A fitted model's guesses (not simulated directly)

[ML-r2SCAN with HSE06 band edges] V on c-BN(001) (remark: this method failed a lab check): electron barrier = 3.02 eV